ML-r2SCAN+U gives Ti2(PO4)3 (space group P-1, No. 2) (remark: without LO-TO splitting) a highest-frequency Γ mode without LO–TO splitting of 1188 cm-1. ML-r2SCAN+U predicts that FeAl(AsO4)2 (space group I-4m2, No. 119) (remark: without LO-TO splitting) has a highest-frequency Γ mode without LO–TO splitting of 946 cm-1. ML-r2SCAN+rVV10 predicts that TlCd2GaSe4 (space group Pmn21, No. 31) (remark: without LO-TO splitting) has a highest-frequency Γ mode without LO–TO splitting of 250 cm-1. ML-DFT (r2SCAN) predicts that CoFe2 (space group P63/mmc, No. 194) (remark: without LO-TO splitting) has a highest-frequency Γ mode without LO–TO splitting of 319 cm-1. ML-r2SCAN+U predicts that MnTl7CoCl12 (space group Pnma, No. 62) (remark: without LO-TO splitting) has a highest-frequency Γ mode without LO–TO splitting of 275 cm-1. ML-r2SCAN+rVV10 predicts that YPdSn2 (space group P4/nmm) (remark: without LO-TO splitting) has a highest-frequency Γ mode without LO–TO splitting of 182 cm-1. ML-r2SCAN+U gives LaGaSe2 (space group P21/m) (remark: without LO-TO splitting) a highest-frequency Γ mode without LO–TO splitting of 233 cm-1. ML-DFT (r2SCAN) gives Mg8Sc4Ta3NbN16 (space group Cm, No. 8) (remark: without LO-TO splitting) a highest-frequency Γ mode without LO–TO splitting of 754 cm-1. ML-r2SCAN+U gives PuMg2Cr2HF14 (space group P-1) (remark: without LO-TO splitting) a highest-frequency Γ mode without LO–TO splitting of 1768 cm-1. ML-r2SCAN+rVV10 gives CsLiP2O6 (space group Fdd2, No. 43) (remark: without LO-TO splitting) a highest-frequency Γ mode without LO–TO splitting of 1255 cm-1. ML-r2SCAN+rVV10 predicts that CsBi2S4 (space group P-1, No. 2) (remark: without LO-TO splitting) has a highest-frequency Γ mode without LO–TO splitting of 409 cm-1. ML-DFT (r2SCAN) predicts that AgZnAlO3 (space group Cm) (remark: without LO-TO splitting) has a highest-frequency Γ mode without LO–TO splitting of 769 cm-1. ML-r2SCAN+rVV10 predicts that AgCu2AsTe4 (space group I-42m, No. 121) (remark: without LO-TO splitting) has a highest-frequency Γ mode without LO–TO splitting of 200 cm-1. ML-r2SCANh predicts that MgAl4P4Se (space group Cm, No. 8) (remark: without LO-TO splitting) has a highest-frequency Γ mode without LO–TO splitting of 463 cm-1. ML-DFT (r2SCAN) predicts that HgCrTeO6 (space group P312) (remark: without LO-TO splitting) has a highest-frequency Γ mode without LO–TO splitting of 690 cm-1. ML-r2SCAN+U gives YFeSbO6 (space group P-3, No. 147) (remark: without LO-TO splitting) a highest-frequency Γ mode without LO–TO splitting of 704 cm-1. ML-DFT (r2SCAN) predicts that Cs5Sc9In6O25 (space group P-6m2, No. 187) (remark: without LO-TO splitting) has a highest-frequency Γ mode without LO–TO splitting of 704 cm-1. ML-DFT (r2SCAN) gives Sc3MgRu2 (space group P4/mmm, No. 123) (remark: without LO-TO splitting) a highest-frequency Γ mode without LO–TO splitting of 294 cm-1. ML-DFT (r2SCAN) gives Ga3AlP4 (space group P-43m, No. 215) (remark: without LO-TO splitting) a highest-frequency Γ mode without LO–TO splitting of 430 cm-1. ML-DFT (r2SCAN) predicts that Sr2ZnMoO6 (space group P21/c, No. 14) (remark: without LO-TO splitting) has a highest-frequency Γ mode without LO–TO splitting of 807 cm-1. ML-DFT (r2SCAN) predicts that Sr3Ta3N7 (space group P2/c) (remark: without LO-TO splitting) has a highest-frequency Γ mode without LO–TO splitting of 940 cm-1. ML-DFT (r2SCAN) gives Ca5Pd4Zn (space group P4/mmm, No. 123) (remark: without LO-TO splitting) a highest-frequency Γ mode without LO–TO splitting of 215 cm-1. ML-DFT (r2SCAN) gives Zr12CuSnTe4 (space group R-3m, No. 166) (remark: without LO-TO splitting) a highest-frequency Γ mode without LO–TO splitting of 243 cm-1. ML-DFT (r2SCAN) gives La3BeSbS7 (space group P63, No. 173) (remark: without LO-TO splitting) a highest-frequency Γ mode without LO–TO splitting of 489 cm-1.